AsNaS2 [C2/c, no. 15], point defect As_{Na} by ML-r2SCAN with HSE06 band edges (remark: further charges may be stable) => (+1/0) thermodynamic transition level above the valence band edge 1.3 eV
AgGaS2 [Pna21], Sr on Ag's site by ML-r2SCAN with HSE06 band edges (remark: further charges may be stable) => (+1/0) thermodynamic transition level above the valence band edge 2.4 eV